The following values are all machine-learning estimates of the named functional's results, rather than calculations or measurements. Some random noise has been added.

Estimated HSE06 binding energy (cost of moving the two defects far apart, all species neutral) for Ru at a site normally held by Si and a single Ba atom replacing Ge side by side in SiGe, ordered as zinc blende (the real alloy is random): 1.8 eV.
For the pair binding strength (energy by which the neutral pair lies below its separate neutral constituents) for the 1NN complex of Na on the Ge sublattice with substitutional Br on the Si site in SiGe (F-43m), the estimated HSE06 value is 3.20 eV.
With estimated HSE06, the association energy (energy released on pairing, with all species neutral) for the Ru-on-Ge substitution with Al substituting for Ge as its nearest neighbour in Ge (Fd-3m) is 0.0 eV.
Note that the estimated HSE06 complex binding energy (sum of the two neutral formation energies minus that of the neutral pair) for a defect pair in SiGe, ordered as zinc blende (the real alloy is random) with the Bi-on-Si substitution next to one B atom in place of a host Ge atom is about 1.8 eV.
